A fitted model's guesses for known or invented materials:

With ML-r²SCAN+U, we obtain for dibarium ferrite in Imma, #74 a vibrational free energy F_vib at T = 200 K of 35.7 meV per atom.

With ML-DFT (r2SCAN), we obtain for Ga5B6 in Cmmm, #65 a vibrational free energy F_vib at T = 200 K of 62.6 meV per atom.

Calculations on PaCrInTeIO8 in R3m with ML-DFT (r2SCAN) yield a vibrational free energy F_vib at T = 200 K of 46.2 meV per atom.

Calculations on Zr2Cu2Si2Sb3P5 in C2, #5 with ML-DFT (r2SCAN) yield a vibrational free energy F_vib at T = 200 K of 21.7 meV per atom.